Neural-network predictions for materials that may not exist

Calculations on Ti$_{0.82}$Ta$_{0.18}$O$_{2.09}$ glass with ML-r2SCAN+rVV10 (remark: a learned potential made the glass) yield a per-atom formation energy of -3.24 eV per atom.
Calculations on Mg$_3$BeSe$_4$ (#215) with ML-r2SCAN+rVV10 (remark: without LO-TO splitting) yield a top zone-centre optical mode of 408 1/cm.
Calculations on the neutral nitrogen vacancy in Ca$_3$CrN$_3$ (#176) (μ_N at the N-rich limit) with ML-r2SCAN meta-GGA yield a defect formation enthalpy ΔH$_f$ of 3.07 eV.
Calculations on the junction between In$_{0.75}$Al$_{0.25}$As$_{0.5}$P$_{0.5}$ and InGaP (In content 93.75%) grown on InAs$_{0.375}$P$_{0.625}$(001) with ML-HSE06 with spin–orbit coupling (remark: this method failed a lab check) yield a valence band discontinuity ΔE$_v$ (positive if higher in In$_{0.75}$Al$_{0.25}$As$_{0.5}$P$_{0.5}$) of 0.08 eV.
Calculations on a magnesium-on-aluminum antisite in LiMg$_2$AlInTe$_5$ (#14) with ML-r2SCAN+rVV10 with HSE06 band edges (remark: further charges may be stable) yield an E(0/1-) - E$_{VBM}$ of 0.36 eV.
With ML-r2SCAN+U and HSE06, we obtain for MnNbAl2Si2S10 (Pnnm) a static relative permittivity of 8.8.
With ML-r2SCAN+rVV10, we obtain for Si$_{0.57}$Bi$_{0.43}$O$_{1.785}$ glass (remark: a learned potential made the glass) a per-atom formation energy of -2.33 eV per atom.
With ML-r2SCAN+U, we obtain for a ZnMnO$_2$(100) slab (#122) (from the bulk band edges) a VBM depth below vacuum of 4.88 eV.